Machine-learning estimates for possibly hypothetical materials:

With ML-r2SCAN+rVV10 shifted to the HSE06 gap, we obtain for LaBe2B3O8 [P1, No. 1] an efficiency of an ideal solar cell 0.5 μm thick by direct absorption of 0.0 %.
Calculations on NaAgHfS3 [P21/m] with ML-r2SCAN shifted to the HSE06 gap yield an efficiency of an ideal solar cell 0.5 μm thick by direct absorption of 12.4 %.
Calculations on RbAgOs2O8 [P-3m1, No. 164] with ML-r2SCAN shifted to the HSE06 gap yield an efficiency of an ideal solar cell 0.5 μm thick by direct absorption of 17.6 %.
With ML-r2SCAN+U shifted to the HSE06 gap, we obtain for Ba3Mo2O7 [Fmmm, No. 69] an efficiency of an ideal solar cell 0.5 μm thick by direct absorption of 12.9 %.